Within ML-r2SCAN, a neutral Ni vacancy in Ca2MgNi2 (Immm) (Ni-rich) is found to have a defect formation energy of 0.55 eV. A neutral O monovacancy (VO) in Ta₆Ge₂Bi₂Ir₂O₂₅ (#152) (oxygen chemical potential at its upper limit) was studied in ML-r2SCAN, where its defect formation energy equals 3.81 eV. A neutral Zn vacancy in Nb2Os3Zn (P-3m1) (Zn-rich) was studied in ML-r2SCAN, where its defect formation energy equals 2.11 eV. Within ML-r2SCAN+rVV10, a neutral S vacancy in Rh2ZrS5 (Cmcm) (S-rich) is found to have a defect formation energy of 2.05 eV.